Values estimated by a neural network for possibly hypothetical materials.

PtP in Pnma by ML-DFT (r2SCAN) => lowest plasmon energy 20.8 eV
Sn4Ga2Co6Sc in No. 191 by ML-DFT (r2SCAN) => lowest plasmon energy 16.4 eV
Sc3Ag4 in R-3 by ML-DFT (r2SCAN) => lowest plasmon energy 10.9 eV
Ca2BiSi in R3m by ML-r2SCAN+rVV10 => lowest plasmon energy 12.4 eV
Os3Co in No. 123 by ML-DFT (r2SCAN) => lowest plasmon energy 15.7 eV
Ti9N10 in No. 65 by ML-DFT (r2SCAN) => lowest plasmon energy 8.6 eV
Sn2Pd6Ge in No. 12 by ML-DFT (r2SCAN) => lowest plasmon energy 13.7 eV
LuV6Ga6 in P6/mmm by ML-DFT (r2SCAN) => lowest plasmon energy 17.6 eV
AgCoZn in P-62m by ML-DFT (r2SCAN) => lowest plasmon energy 11.0 eV
Cu5FeTiMg4 in No. 166 by ML-DFT (r2SCAN) => lowest plasmon energy 13.0 eV
SSrPd8B2 in No. 191 by ML-DFT (r2SCAN) => lowest plasmon energy 12.4 eV
Ca10In6SiAu2 in No. 143 by ML-DFT (r2SCAN) => lowest plasmon energy 11.1 eV
Ni8N2S in No. 12 by ML-DFT (r2SCAN) => lowest plasmon energy 18.5 eV
TaTiTe4 in No. 164 by ML-r2SCAN+rVV10 => lowest plasmon energy 18.2 eV
ZnAg11Y in No. 12 by ML-DFT (r2SCAN) => lowest plasmon energy 7.3 eV
Nb2Ta3Ti2 in No. 12 by ML-DFT (r2SCAN) => lowest plasmon energy 13.6 eV
Au3La2 in No. 64 by ML-DFT (r2SCAN) => lowest plasmon energy 10.9 eV
Ca2SbSe in No. 166 by ML-r2SCAN+rVV10 => lowest plasmon energy 7.0 eV
Y2Ni3RhP4 in P-4m2 by ML-DFT (r2SCAN) => lowest plasmon energy 19.1 eV
Ca2RuGa7 in P-4m2 by ML-DFT (r2SCAN) => lowest plasmon energy 13.9 eV
Sb3Se4 in No. 220 by ML-DFT (r2SCAN) => lowest plasmon energy 15.7 eV
Al8O in No. 139 by ML-DFT (r2SCAN) => lowest plasmon energy 15.7 eV
In8YLaCa10 in No. 201 by ML-DFT (r2SCAN) => lowest plasmon energy 10.9 eV
Ba6PdP2 in C2/m by ML-r2SCAN+rVV10 => lowest plasmon energy 7.7 eV